Estimates, from a fitted model

For each compound: ML-estimated average atomic volume [Å³]; ML-estimated highest phonon frequency [cm⁻¹]; ML-estimated formation enthalpy [eV per atom]; ML-estimated Young's modulus [GPa]; ML-estimated Debye temperature [kelvins]
Rb$_{5}$Tb$_{3}$Si$_{3}$Ag$_{6}$S$_{16}$: 24.2, 508, -1.25, 47, 223
Na$_{3}$HgSbSe$_{4}$: 26.5, 237, -0.77, 30, 167
As2Pt2Se7: 22.9, 271, -0.28, 48, 192
B$_{2}$Dy$_{2}$GeO$_{8}$ (Pbcn, #60): 10.58, 1189, -3.11, 220, 566
Ag$_{2}$GeO$_{2}$: 14.93, 709, -0.88, 68, 244
KYP2O7: 15.07, 1196, -3.01, 65, 398
Fe2SI2N8C15: 19.28, 2413, 0.38, 23, 228
La$_{2}$InRu: 26.7, 176, -0.48, 58, 173
K$_{2}$SrH$_{4}$S$_{2}$O$_{10}$: 12.67, 2436, -1.86, 36, 322
P21/c RbKN2O6: 16.16, 1432, -1.03, 20, 227
Ba$_{3}$GdAlS$_{6}$: 26.3, 431, -2.22, 65, 249
CaAl$_{2}$H$_{4}$Se$_{2}$O$_{10}$ (Cmcm, #63): 10.40, 1937, -1.93, 110, 493
MoO$_{2}$Cl$_{2}$: 21.0, 999, -1.48, 30, 216
H$_{2}$C$_{3}$SeO$_{3}$F$_{3}$: 12.10, 3005, -0.98, 16, 220
AuI6Tb: 39.8, 187, -0.81, 17, 106
CsFeBAs$_{3}$O$_{11}$: 14.33, 1132, -1.77, 80, 365
KCN$_{5}$H: 13.15, 3300, 0.04, 25, 309
NiYb$_{2}$S$_{4}$: 19.76, 345, -1.63, 90, 267
AlF$_{5}$Mg: 11.24, 703, -3.87, 140, 618
C12Cl10O: 17.80, 1637, -0.15, 11, 192
K2Na1.2Li2.8Co2O5: 13.62, 714, -1.66, 59, 373
Mg$_{0.7}$Ca$_{1.3}$SnC$_{4}$O$_{8}$ (C2/c, #15): 13.55, 1610, -1.85, 60, 361
CdErRbS$_{3}$: 26.3, 310, -1.66, 50, 216
Sc$_{0.5}$Fe$_{0.5}$CrO$_{3}$: 10.12, 700, -2.58, 250, 621
H$_{2}$MoC$_{3}$Cl$_{2}$O$_{4}$: 14.81, 2928, -0.84, 20, 227
BaYbH$_{3}$O$_{4}$: 11.37, 2557, -2.34, 80, 332
CaMnS2O6: 13.68, 1066, -2.07, 59, 369
Cd$_{0.9}$Mn$_{0.1}$O$_{2}$H$_{0.24}$: 13.11, 1527, -0.96, 58, 278
B$_{4}$GaH$_{3}$O$_{10}$Sr (P-1, #2): 9.69, 2423, -2.36, 90, 472
GaVSeO$_{7}$ (Pnma, #62): 13.16, 1072, -1.65, 80, 391
SrCrHf$_{4}$O$_{10}$: 12.29, 792, -3.52, 200, 421
Rb$_{2}$CdSn$_{2}$S$_{6}$: 28.6, 376, -0.89, 29, 181